compound	space group	functional	result
Ga2Co6Ge5BiAs3	R-3m, no. 166	ML-r²SCAN	predicted band gap with spin-orbit coupling 0.00 eV
Sr-hardystonite (distrontium zinc disilicate)	-	ML-r²SCAN	largest longitudinal g 8 mV m/N
Tl14H15ClN4O	P-1, no. 2	ML-r²SCAN+rVV10	electron density of states mass 1.04 m_e
CdIn2SnAs4	I-42m, no. 121	ML-r²SCAN	lowest plasma frequency 0.63 eV